Predictions of a model fitted to DFT for possibly hypothetical materials (not first-principles results):

[ML-r²SCAN+rVV10 with HSE06 band edges] tetragonal YSi2(001) on top of tetragonal FeF2(001) (remark: this method failed a lab check): electron barrier height = 1.9 eV
[ML-HSE06 with spin–orbit coupling] InSb0.125As0.875/Al0.5625In0.4375Sb, strained to GaSb (001) (remark: this method failed a lab check): conduction band offset ΔEc (positive if lower in the first layer) = 1.4 eV
[ML-HSE06] Sr2GeO4 in P21/m, (001) surface, from the bulk band edges: ionization potential = 5.4 eV
[ML-r2SCAN] La3Ag2Ba in Cmmm: unscreened plasma frequency = 3.1 eV
[ML-r2SCAN] Cu3Zr7 in Im-3m: ρ(300 K) = 109 μΩ-cm
[ML-r2SCAN] CrMn2N3 in C2/m, neutral missing nitrogen atom (v_N), nitrogen chemical potential at its upper limit: ΔEf = 0.7 eV
[ML-r2SCAN] PtGe in Pnma, neutral missing germanium atom (v_Ge), germanium chemical potential at its upper limit: ΔEf = 0.9 eV
[ML-r2SCAN] YH2/BeTe(110): interfacial energy σ = -0.3 J m⁻²
[ML-HSE06 with spin–orbit coupling] Ge0.875Si0.125/Ge, strained to Si0.28125Ge0.71875 (001) (remark: this method failed a lab check): valence band offset ΔEv (positive if lower in the second layer) = -0.1 eV
[ML-r2SCAN] TiRh3/GaAs(110): interfacial energy σ = 0.4 J m⁻²
[an ML model of the study of adsorption in HSE06 (starting from r²SCAN's structures)] SrCo2P2N in I4/mmm, (001) surface: adsorption energy E_ads of OH calculated with the HSE06 hybrid functional = -1.1 eV
[ML-r2SCAN] SrRuIrSi2 in I-4m2: unscreened plasma frequency = 4.1 eV